Neural-network predictions for known or invented materials:

Calculations on La$_{3}$Pd on a-ZrO$_{2}$, with 4.5 interfacial O atoms per nm² with ML-r2SCAN (remark: a learned potential made the glass; this method failed a lab check) yield an effective work function of 3.49 eV. Calculations on largely disordered Sr$_{3}$Ag on a-Al$_{2}$O$_{3}$, with 7 interfacial O atoms per nm² with ML-r2SCAN (remark: a learned potential made the glass; this method failed a lab check) yield an effective work function of 3.26 eV. With ML-r2SCAN, we obtain for CoZn on a-Al$_{2}$O$_{3}$ (remark: a learned potential made the glass; this method failed a lab check) an effective work function of 3.80 eV. Calculations on crystalline Ti$_{3}$AlN$_{4}$ on a-HfO$_{2}$, with 2 interfacial O atoms per nm² with ML-r2SCAN (remark: a learned potential made the glass; this method failed a lab check) yield an effective work function of 4.15 eV. Calculations on Ba$_{3}$Ti on a-Al$_{2}$O$_{3}$, with 7 interfacial O atoms per nm² with ML-r2SCAN (remark: a learned potential made the glass; this method failed a lab check) yield an effective work function of 3.14 eV. Calculations on crystalline Zr$_{3}$AlN$_{4}$ on a-Al$_{2}$O$_{3}$ with ML-r2SCAN (remark: a learned potential made the glass; this method failed a lab check) yield an effective work function of 3.95 eV. With ML-r2SCAN, we obtain for Ru$_{3}$Pd on a-SiO$_{2}$ (remark: a learned potential made the glass; this method failed a lab check) an effective work function of 4.45 eV. Calculations on Ag$_{3}$Ni on a-ZrO$_{2}$ with ML-r2SCAN (remark: a learned potential made the glass; this method failed a lab check) yield an effective work function of 4.09 eV. Calculations on MoNb on a-SiO$_{2}$ with ML-r2SCAN (remark: a learned potential made the glass; this method failed a lab check) yield an effective work function of 3.93 eV. Calculations on AlTi on a-HfO$_{2}$ with ML-r2SCAN (remark: a learned potential made the glass; this method failed a lab check) yield an effective work function of 3.61 eV. With ML-r2SCAN, we obtain for Be3Ru on amorphous HfO2 (remark: a learned potential made the glass; this method failed a lab check) an effective work function of 3.61 eV. Calculations on crystalline NbRe on a-ZrO$_{2}$, with 7 interfacial O atoms per nm² with ML-r2SCAN (remark: a learned potential made the glass; this method failed a lab check) yield an effective work function of 4.15 eV. With ML-r2SCAN, we obtain for crystalline NbZrC$_{2}$ on a-Al$_{2}$O$_{3}$ (remark: a learned potential made the glass; this method failed a lab check) an effective work function of 3.92 eV. With ML-r2SCAN, we obtain for crystalline Mo$_{3}$Ta on a-ZrO$_{2}$, with 4.5 interfacial O atoms per nm² (remark: a learned potential made the glass; this method failed a lab check) an effective work function of 4.07 eV. With ML-r2SCAN, we obtain for MoSc on a-Al$_{2}$O$_{3}$ (remark: a learned potential made the glass; this method failed a lab check) an effective work function of 3.46 eV. With ML-r2SCAN, we obtain for W$_{3}$Lu on a-Al$_{2}$O$_{3}$ (remark: a learned potential made the glass; this method failed a lab check) an effective work function of 3.56 eV.